an ML model of a dielectric-dependent hybrid + SOC gives PbTiO3/KTaxSb1−xO3 (x = 0.75) grown on KTaO3(001) (remark: this method failed a lab check) an electron barrier from PbTiO3 into KTa0.75Sb0.25O3 of 0.34 eV.